orthorhombic CaIrSn2 (space group Cmcm, No. 63) | ML-r²SCAN | plasma energy ħω_p: 4.1 eV
tetragonal CCo3FeIn4Sc2W2 (space group I-4m2, No. 119) | ML-r²SCAN | plasma energy ħω_p: 2.0 eV